# Estimates from a network trained on simulations

ML-r2SCAN run on U3Co8Ni5 [P4/mmm, tetragonal] finished: incompressibility = 174 GPa
ML-r2SCAN run on Al2SiSe [I-42d, tetragonal] finished: incompressibility = 65 GPa
ML-r2SCAN run on GaSe(SeH) [Pnma] finished: conduction-band effective mass = 0.3 m_0
ML-r2SCAN run on Y2Sb3Ge3 [Pmmm, orthorhombic] finished: incompressibility = 68 GPa
ML-r²SCAN+rVV10 run on cubic ZrN (100)/cubic ErNiSb (110) stack (remark: this method failed a lab check) finished: work of separation = 1.7 J m⁻²
ML-r2SCAN run on stack with a mixed oxide of polonium (75%) and cesium (25%) between amorphous SiO2 and amorphous HfO2 (remark: a learned potential made the glass; this method failed a lab check; the HfO2 is largely crystalline) finished: Vth change = -1.27 V
ML-HSE06 run on NdTaO4 [P21, monoclinic] (remark: 4f levels left out) finished: predicted band gap E_g = 5.1 eV
ML-r2SCAN run on YCoRhSb2 [I-4m2] finished: plasma frequency ω_p = 3.3 eV
ML-r2SCAN run on KSi [I41/acd, tetragonal] finished: static ε_r = 11
ML-r²SCAN+rVV10 run on Hg9Mg11Se16S4 [P21, monoclinic] finished: shear modulus of elasticity = 15 GPa
ML-r2SCAN run on Zr2Nb16SiGe12 [Pm, monoclinic] finished: shear modulus of elasticity = 99 GPa
ML-r²SCAN+rVV10 with HSE06 band edges run on NaAl2Cd4AgSe8 [Pm, monoclinic], V_{Cd} defect, in the growth that favours it most (remark: further charges may be stable) finished: defect formation energy at mid-gap = 1.0 eV
ML-r2SCAN run on Sc4MgZn5 [P4/mmm], neutral Zn vacancy, Zn-rich finished: defect formation energy = 1.3 eV
an ML model of the study of a defect (r²SCAN, against HSE06's band edges) run on Ca2MgS3 [Cmcm, orthorhombic], F_{i} defect (remark: further charges may be stable) finished: mid-gap defect formation energy in the most favourable chemical-potential limit = 1.1 eV
ML-HSE06 run on amorphous Ga–As–Se (7 at.% Ga, 6 at.% As and 87 at.% Se) (remark: a learned potential made the glass) finished: predicted gap without tail states = 2.0 eV
ML-r2SCAN run on Ho3P2Se [P-3m1, trigonal], (10-11) facet finished: surface energy γ = 1.1 J m⁻²
ML-r²SCAN with HSE06 band edges run on MgGa2O4 [Fd-3m, cubic], Ga_{Mg} defect (remark: further charges may be stable) finished: (+/0) level relative to the valence band maximum = 5.1 eV
ML-r²SCAN+rVV10 run on hexagonal WC (11-20)/orthorhombic CaTiO3 (001) stack (remark: this method failed a lab check) finished: work of separation = 2.3 J m⁻²
ML-r²SCAN+rVV10 run on Cd2TeSe [I-42d, tetragonal], (100) facet, from the bulk band edges finished: E_vac − E_VBM = 5.7 eV
ML-HSE06 run on Ra2Ca3Pu5Ti5O25 [P-1, triclinic], (103) facet, from the bulk band edges finished: E_vac − E_VBM = 6.1 eV
ML-r2SCAN run on FeGaSn2 [P21, monoclinic] finished: formation energy per atom = 0.1 eV/atom
ML-r²SCAN+U run on MnWF6 [R-3, rhombohedral], at 300 K finished: κ_L (isotopically pure) = 2.7 W/(m·K)
ML-r²SCAN+rVV10 run on C21H16FN [P-1, triclinic] finished: effective mass of a hole (m*_h) = 9 m_0
ML-r2SCAN run on Y3Al3Ge2 [Cmcm] finished: resistivity ρ at 300 K = 55 micro-ohm cm
ML-r²SCAN+rVV10 with HSE06 band edges run on hexagonal VB2 (10-11)/cubic InAs (110) (remark: this method failed a lab check) finished: electron barrier height = -0.6 eV
ML-r2SCAN run on Ti5ONb4 [Immm], neutral Nb vacancy, Nb-rich finished: defect formation energy = 2.3 eV
ML-r2SCAN run on Ta5B6 on AlN (0001) finished: interface energy = 2.9 J m⁻²
ML-r²SCAN+rVV10 run on Cr3SiAu4S8 [R-3, rhombohedral] finished: shear modulus of elasticity = 30 GPa
ML-r²SCAN+rVV10 run on YGaO3 [Pnma, orthorhombic], (100) facet finished: surface energy γ = 1.7 J m⁻²
an ML model of a dielectric-dependent hybrid with spin–orbit coupling run on β-Al0.75In0.5Ga0.75O3/β-Al1.25Ga0.75O3 on β-Al0.5Ga1.5O3(001) (remark: this method failed a lab check) finished: valence band offset of β-Al0.75In0.5Ga0.75O3 with respect to β-Al1.25Ga0.75O3 = 0.4 eV
ML-DD-RSH-CAM run on Th3Pd3Sb4 [I-43d, cubic], V_{Pd} defect (remark: further charges may be stable) finished: (+/0) level relative to the valence band maximum = 0.3 eV
ML-r2SCAN run on Ru [P63/mmc, hexagonal], Sb at infinite dilution finished: enthalpy of solution from the pure element = 1.0 eV